## NbH2 on In2AsP (110)
ML-r2SCAN with HSE06 band edges results
remark: this method failed a lab check
electron barrier: -0.17 eV

## YB12 on ZnS (001)
ML-r2SCAN with HSE06 band edges results
remark: this method failed a lab check
electron barrier: 0.91 eV

## Nb3Rh on AlGaN2(000-1)
ML-r2SCAN with HSE06 band edges results
remark: this method failed a lab check
electron barrier: 1.73 eV

## Ti3Rh5 on GaSb (110)
ML-r2SCAN with HSE06 band edges results
remark: this method failed a lab check
electron barrier: 0.35 eV